Neural-network predictions for materials that may not exist (not first-principles results)

ML-DFT (r2SCAN) gives the (100) face of Y<sub>2</sub>TcBiRu<sub>2</sub>O<sub>12</sub> (P-1, No. 2) a specific surface energy of 0.80 J m⁻².